Neural-network predictions for real and hypothetical materials (not simulated directly):

With ML-r2SCAN+U shifted to the HSE06 gap, we obtain for Cr1 Mo6 O24 Os2 Ti3 in R3 a no(589 nm) of 2.7.
Calculations on Mn2PdF5 in P4/mmm with ML-r2SCAN shifted to the HSE06 gap yield a no(589 nm) of 1.8.
Calculations on Ni3 Pt1 S6 Tl2 in P-3m1 with ML-r2SCAN shifted to the HSE06 gap yield a no(589 nm) of 4.4.
Calculations on Rb3IrF6 in R3 with ML-r2SCAN shifted to the HSE06 gap yield a no(589 nm) of 1.5.
With ML-r2SCAN+rVV10 shifted to the HSE06 gap, we obtain for Cr1 Cs2 S4 in I4/mmm a no(589 nm) of 2.6.
Calculations on MnO2 in P63/mmc with ML-r2SCAN+U+rVV10 shifted to the HSE06 gap yield a no(589 nm) of 2.8.
With ML-r2SCAN+U shifted to the HSE06 gap, we obtain for La1 O24 P6 Sn3 in R3 a no(589 nm) of 1.6.
Calculations on KBiHgF6 in P312 with ML-r2SCAN shifted to the HSE06 gap with spin–orbit coupling yield a no(589 nm) of 1.6.
With ML-r2SCAN shifted to the HSE06 gap, we obtain for Ca1 In4 O8 Sr1 in R3m a no(589 nm) of 2.0.
Calculations on Cu3 F12 Li1 Rb4 in I4/mmm with ML-r2SCAN shifted to the HSE06 gap yield a no(589 nm) of 1.5.
With ML-r2SCAN+U shifted to the HSE06 gap, we obtain for Ac1 Co1 O6 Se1 in P312 a no(589 nm) of 2.1.
With ML-r2SCAN+rVV10 shifted to the HSE06 gap, we obtain for C7H6Cl3NO in R3m a no(589 nm) of 1.8.
With ML-r2SCAN shifted to the HSE06 gap, we obtain for Rb2Hf(OH)6 in R-3 a no(589 nm) of 1.6.
Calculations on ordered TlI0.5Cl2.5 in I4mm with ML-r2SCAN+rVV10 shifted to the HSE06 gap yield a no(589 nm) of 2.1.
Calculations on As1 Er1 S4 in I41/amd with ML-r2SCAN shifted to the HSE06 gap yield a no(589 nm) of 2.6.
With ML-r2SCAN+rVV10 shifted to the HSE06 gap, we obtain for TlNaSr2Br6 in R3 a no(589 nm) of 1.8.
With ML-r2SCAN+rVV10 shifted to the HSE06 gap, we obtain for C14H12O8Be2 in I41/a a no(589 nm) of 1.7.
Calculations on As8H12C5SeO7 in I-4 with ML-r2SCAN+rVV10 shifted to the HSE06 gap yield a no(589 nm) of 2.1.
With ML-r2SCAN shifted to the HSE06 gap, we obtain for ordered K0.5Li0.5C in P42/mmc a no(589 nm) of 1.7.
Calculations on Ca2 La1 Pa1 S6 in R3 with ML-r2SCAN+rVV10 shifted to the HSE06 gap yield a no(589 nm) of 2.4.
With ML-r2SCAN shifted to the HSE06 gap, we obtain for molybdenum trioxide in P63cm a no(589 nm) of 2.5.
Calculations on In2 Na3 O24 Rb3 Se6 in P-4 with ML-r2SCAN shifted to the HSE06 gap yield a no(589 nm) of 1.7.
With ML-r2SCAN+rVV10 shifted to the HSE06 gap, we obtain for F3 Li1 Mn1 in R-3 a no(589 nm) of 1.5.
With ML-r2SCAN shifted to the HSE06 gap, we obtain for BaCaMg6Si2N8 in I41/a a no(589 nm) of 2.2.